Estimated by a model fitted to DFT

Formula; Theory; Remark; Result
MgO (100) [Fm-3m] on MgNb2O6 (100) [Pbcn]; ML-predicted r²SCAN+rVV10; -; work of interfacial separation 1.1 J/m²
BP (111)B [F-43m] on MgPSe3 (0001) [R-3]; ML-predicted r²SCAN+rVV10; -; work of interfacial separation 0.7 J/m²
Li (110) [Im-3m] on Hf3Si2 (110) [P4/mbm]; ML-predicted r²SCAN+rVV10; -; work of interfacial separation 2.2 J/m²
LuIr2 (110) [Fd-3m] on AcH2 (110) [Fm-3m]; ML-predicted r²SCAN+rVV10; -; work of interfacial separation 2.8 J/m²
NbN (10-11) [P-6m2] on Na (110) [Im-3m]; ML-predicted r²SCAN+rVV10; -; work of interfacial separation 1.1 J/m²
ScPd3 (100) [Pm-3m] on GaP (100) [F-43m]; ML-predicted r²SCAN+rVV10; this method failed a lab check: work of separation; work of interfacial separation 3.1 J/m²
MnTiO3 (0001) [R-3] on CdZnTe2 (100) [P-4m2] [zincblende (110)]; ML-predicted r²SCAN+rVV10; -; work of interfacial separation 0.6 J/m²
Pt2Si (100) [I4/mmm] on NbP (001) [I41md]; ML-predicted r²SCAN+rVV10; -; work of interfacial separation 3.9 J/m²
interface between La (001) and corundum-type In2O3 (0001); ML-predicted r²SCAN+rVV10; this method failed a lab check: a work of adhesion's change between two substrates; work of separation (WoS) 3.2 J/m²
MgSe2 (100) [Pa-3] on Y2Si2O7 (010) [C2/m]; ML-predicted r²SCAN+rVV10; -; work of interfacial separation 0.7 J/m²
P42/m PdS(001) on Pmn21 Te2SO7(010); ML-predicted r²SCAN+rVV10; -; work of interfacial separation 0.2 J/m²
Ima2 Ca2Ga2O5(010) on Cmcm Ta3N5(001); ML-predicted r²SCAN+rVV10; -; work of interfacial separation 2.1 J/m²
Bi3Se4 (0001) [R-3m] on Cu2SiS3 (010) [Cc]; ML-predicted r²SCAN+rVV10; this method failed a lab check: work of separation; work of interfacial separation 0.3 J/m²
P4/mmm TaRu(111) on I41/amd Mo2N(100); ML-predicted r²SCAN+rVV10; -; work of interfacial separation 4.3 J/m²
Pb2OClF (001) [Cmme] on TiO2 (110) [P42/mnm]; ML-predicted r²SCAN+rVV10; -; work of interfacial separation 0.8 J/m²
Pd13Te3 (100) [Fd-3m] on ScAuSn (100) [F-43m]; ML-predicted r²SCAN+rVV10; this method failed a lab check: work of separation; work of interfacial separation 2.9 J/m²
Be(0001) on LiCl(001) (rock salt structure); ML-predicted r²SCAN+rVV10; this method failed a lab check: a work of adhesion's change between two substrates; work of separation (WoS) 0.3 J/m²
Cr3Si (100) [Pm-3n] on TiSi2 (010) [Cmcm]; ML-predicted r²SCAN+rVV10; -; work of interfacial separation 3.9 J/m²
Ti2GaC (0001) [P63/mmc] on Ni2B (110) [I4/mcm]; ML-predicted r²SCAN+rVV10; -; work of interfacial separation 4.9 J/m²
Pm-3m ScF3(110) on P4mm BaTiO3(100); ML-predicted r²SCAN+rVV10; -; work of interfacial separation 0.7 J/m²
interface between CuZn (110) and Cu2O (111); ML-predicted r²SCAN+rVV10; this method failed a lab check: a work of adhesion's change between two substrates; work of separation (WoS) 1.9 J/m²
I4/mmm Ca4As2O(101) on P-3m1 SrMg2As2(0001); ML-predicted r²SCAN+rVV10; -; work of interfacial separation 1.1 J/m²
P63/mcm Y5Si3(0001) on Pm-3m FeNi3(111); ML-predicted r²SCAN+rVV10; -; work of interfacial separation 3.3 J/m²
ScNiBi (110) [F-43m] on CaTiO3 (001) [Pnma]; ML-predicted r²SCAN+rVV10; -; work of interfacial separation 1.1 J/m²
VRh3 (111) [Pm-3m] on Mg2Ge (111) [Fm-3m]; ML-predicted r²SCAN+rVV10; this method failed a lab check: work of separation; work of interfacial separation 2.2 J/m²
SrAg5 (11-21) [P6/mmm] on Ho (0001) [P63/mmc]; ML-predicted r²SCAN+rVV10; -; work of interfacial separation 2.4 J/m²
HfO2 (210) [Pca21] on ZnSnF6 (01-12) [R-3]; ML-predicted r²SCAN+rVV10; -; work of interfacial separation 1.2 J/m²
CuAl2 (110) [I4/mcm] on Ta2AlC (0001) [P63/mmc]; ML-predicted r²SCAN+rVV10; -; work of interfacial separation 4.1 J/m²
CuRhO2 (10-14) [R-3m] on MgO (100) [Fm-3m]; ML-predicted r²SCAN+rVV10; -; work of interfacial separation 0.9 J/m²
Pt3Sn(111) on Y-ended YB2(11−21) (aluminium diboride structure); ML-predicted r²SCAN+rVV10; this method has passed no lab check, and failed one on pairs that react; work of separation (WoS) 3.1 J/m²
P-3m1 NiTe2(0001) on Pnma SrCO3(001); ML-predicted r²SCAN+rVV10; this method failed a lab check: work of separation; work of interfacial separation 0.3 J/m²
BP (111)B [F-43m] on PtF4 (110) [Fdd2]; ML-predicted r²SCAN+rVV10; -; work of interfacial separation 3.2 J/m²